Approximate values from a learned model for known or invented materials (not simulated directly)

- c-BN (001) with a Gd$_3$Si$_5$ overlayer: ML-r²SCAN interfacial energy 3.1 J/m²
- InGaP$_2$ (001) with a HfW$_2$ overlayer: ML-r²SCAN interfacial energy 0.0 J/m²
- Ge (111) with a ScSn$_2$ overlayer: ML-r²SCAN interfacial energy 0.2 J/m²
- AlGaSb$_2$ (110) with a NiBi$_2$ overlayer: ML-r²SCAN interfacial energy 0.4 J/m²
- Cd$_2$SeTe (110) with an YPt$_2$ overlayer: ML-r²SCAN interfacial energy 0.2 J/m²
- Ga$_2$AsSb (110) with a PtGe$_2$ overlayer: ML-r²SCAN interfacial energy 0.5 J/m²
- β-Ga$_2$O$_3$ ($\bar{2}$01) with a Ni$_3$Sn$_4$ overlayer: ML-r²SCAN interfacial energy 1.2 J/m²
- InGaP$_2$ (110) with a Nb$_5$Si$_3$ overlayer: ML-r²SCAN interfacial energy 0.9 J/m²
- In$_2$AsP (110) with a ScP overlayer: ML-r²SCAN interfacial energy 0.7 J/m²
- ZnO (000$\bar{1}$) with a V$_3$B$_2$ overlayer: ML-r²SCAN interfacial energy -0.5 J/m²
- AlGaN$_2$ (10$\bar{1}$0) with a HfNi$_2$Si$_2$ overlayer: ML-r²SCAN interfacial energy 1.3 J/m²
- α-Ga$_2$O$_3$ (0001) with a Mg$_2$Y overlayer: ML-r²SCAN interfacial energy -6.2 J/m²
- Ge (111) with a Pd overlayer: ML-r²SCAN interfacial energy -2.8 J/m²
- AlSb (110) with a ZrVSi overlayer: ML-r²SCAN interfacial energy 0.7 J/m²
- CaPb3 on 6H-SiC(000-1): ML-r²SCAN interfacial energy 1.6 J/m²
- Cr3Si on Ga2AsSb(001): ML-r²SCAN interfacial energy 2.0 J/m²
- C49-TiSi2 on AlN(0001): ML-r²SCAN interfacial energy 2.0 J/m²
- AlAs (001) with a Sc$_3$Si$_5$ overlayer: ML-r²SCAN interfacial energy 0.3 J/m²
- 6H-SiC (0001) with a ZrRuSi overlayer: ML-r²SCAN interfacial energy 1.8 J/m²
- Si (001) with a Cr overlayer, with segregated Te: ML-r²SCAN interfacial energy 1.2 J/m²
- ZnO (0001) with a Nb$_3$Sn overlayer: ML-r²SCAN interfacial energy -1.5 J/m²
- MoB on F-terminated diamond(001): ML-r²SCAN interfacial energy -1.3 J/m²
- InP (110) with a VPt$_3$ overlayer: ML-r²SCAN interfacial energy 0.4 J/m²
- 3C-SiC (001) with an YPt$_2$ overlayer: ML-r²SCAN interfacial energy 1.1 J/m²
- GaN (000$\bar{1}$) with an Yb overlayer: ML-r²SCAN interfacial energy 0.0 J/m²
- CaGe on SiGe(110): ML-r²SCAN interfacial energy 0.6 J/m²
- InAlAs$_2$ (110) with a RhO$_2$ overlayer: ML-r²SCAN interfacial energy -4.8 J/m²
- InAs (110) with a ZrB$_2$ overlayer: ML-r²SCAN interfacial energy 1.6 J/m²
- diamond (111) with a PdGe overlayer: ML-r²SCAN interfacial energy 3.8 J/m²
- InGaP$_2$ (110) with an YIr$_2$ overlayer: ML-r²SCAN interfacial energy 0.2 J/m²
- VRh on ZnS(001): ML-r²SCAN interfacial energy 0.7 J/m²
- Cd$_2$SeTe (001) with a NbAu$_2$ overlayer: ML-r²SCAN interfacial energy 0.9 J/m²